Approximate values: calculated results with some random noise added.

The pairing energy (positive if bound) for O_N^{+} + V_Si^{2-} -> (O_N–V_Si)^{-} obtained with approximate HSE06 for O_N–V_Si in beta-silicon nitride (P63/m) (remark: the host may rearrange around O_N–v_Si(-1); O_N–v_Si can rearrange into a lower defect; v_Si can rearrange into a lower defect) is 3.62 eV.
Density functional theory with approximate HSE06 puts the metastable charge-state transition level (-/2-) under the CBM for Al_Zr–Ge_Zr in monoclinic zirconia at 0.62 eV.
Using approximate dielectric-dependent hybrid + spin-orbit coupling, we find that the conduction band lineup (β-Al0.75Ga1.25O3 measured from β-Ga2O3) for β-Ga2O3/β-Al0.75Ga1.25O3 on β-Al0.5Ga1.5O3(−201) is 0.7 eV.
According to approximate HSE06 + spin-orbit coupling, the valence band lineup (In0.25Al0.25Ga0.5As0.25Sb0.75 measured from In0.125Al0.4375Ga0.4375Sb) for the In0.25Al0.25Ga0.5As0.25Sb0.75–In0.125Al0.4375Ga0.4375Sb heterointerface on a (001) InAs substrate equals about 0.17 eV.
Approximate r2SCAN+rVV10 with HSE06 band edges predicts the Schottky barrier height for electrons for Au (111) in contact with ZnTiO3 (10−14) to be 2.11 eV.
Note that the approximate HSE06 pairing energy (positive if bound) for neutral pair from neutral constituents for Al_Hf–Ta_Hf in baddeleyite-type hafnium oxide is 4.1 eV.
In approximate r2SCAN, the activation energy for diffusion associated with diffusion of the Cu_Ag-V_Ag complex in fcc silver (Fm-3m) is 1.06 eV.
Next is V_O–H_i in ferroelectric orthorhombic hafnium oxide (remark: the atom fills the vacancy), where approximate HSE06 puts the pairing energy (positive if bound) for neutral pair from neutral constituents at about 3.23 eV.
Going by approximate r2SCAN+rVV10 with HSE06 band edges, the valence band lineup (InGaP2 measured from CsAu) for a film of InGaP2 (100) [zincblende (110)] on CsAu (100) should be about 0.2 eV.
The value we adopt for the approximate r2SCAN+rVV10 with HSE06 band edges valence band lineup (BN measured from FeF2) of a film of hexagonal BN (0001) on FeF2 (110) is -0.79 eV.
The approximate PBE0 number for the pairing energy (positive if bound) for Y_Al^{0} + H_i^{+} -> (Y_Al–H_i)^{+} of Y_Al–H_i in α-alumina (R-3c) is 0.36 eV.
